# Predictions of a model fitted to DFT for possibly hypothetical materials (not calculations)

P42/mnm IrO2(110) on P2/c GdTaO4(001) | ML-r2SCAN+rVV10 (remark: this method failed a lab check) | work of separation 1.98 J/m²
film of Na (110) on AgAlTe<sub>2</sub> (103), coincidence cell 4 | ML-r2SCAN+rVV10 (remark: this method failed a lab check) | work of separation 1.03 J/m²
film of Cu<sub>3</sub>Al (100) on ZnGeN<sub>2</sub> (010) | ML-r2SCAN+rVV10 (remark: this method failed a lab check) | work of separation 2.17 J/m²
film of LaPd<sub>3</sub> (100) on ScTaO<sub>4</sub> (010) | ML-r2SCAN+rVV10 (remark: this method failed a lab check) | work of separation 1.45 J/m²
film of InGaO<sub>3</sub> (0001) on AlSb (111)B | ML-r2SCAN+rVV10 (remark: this method failed a lab check) | work of separation 1.65 J/m²
Fd-3m ZnGa2O4(111) on Im-3m Cr(100) | ML-r2SCAN+rVV10 (remark: this method failed a lab check) | work of separation 2.90 J/m²
film of Na (110) on Ti<sub>3</sub>InN (100), coincidence cell 3 | ML-r2SCAN+rVV10 (remark: this method failed a lab check) | work of separation 1.02 J/m²
Pm-3m HoRh(110) on P63/mmc Nb2GaC(0001), fit 2 | ML-r2SCAN+rVV10 (remark: this method failed a lab check) | work of separation 3.67 J/m²
F-43m BN(110) on C2/m MgV2O6(10-1) | ML-r2SCAN+rVV10 (remark: this method failed a lab check) | work of separation 0.85 J/m²
film of ThSe (100) on BaZrO<sub>3</sub> (110), coincidence cell 2 | ML-r2SCAN+rVV10 (remark: this method failed a lab check) | work of separation 1.31 J/m²
I41/amd Sn(100) on Pm-3m SrTl(111) | ML-r2SCAN+rVV10 (remark: this method failed a lab check) | work of separation 1.33 J/m²
Pm-3m NiAl(110) on P42/n Ag4SiO4(111) | ML-r2SCAN+rVV10 (remark: this method failed a lab check) | work of separation 2.34 J/m²
film of HoNiSb (110) on Cu<sub>6</sub>Sn<sub>5</sub> (110) | ML-r2SCAN+rVV10 (remark: this method failed a lab check) | work of separation 2.07 J/m²
film of MgSe (100) on Ni<sub>2</sub>Si (101) | ML-r2SCAN+rVV10 (remark: this method failed a lab check) | work of separation 1.34 J/m²
film of InGaN<sub>2</sub> (100) [wurtzite (11-20)] on LaOS (201) | ML-r2SCAN+rVV10 (remark: this method failed a lab check) | work of separation 1.41 J/m²
film of InGaSb<sub>2</sub> (100) [zincblende (110)] on Si (100), coincidence cell 3 | ML-r2SCAN+rVV10 (remark: this method failed a lab check) | work of separation 1.49 J/m²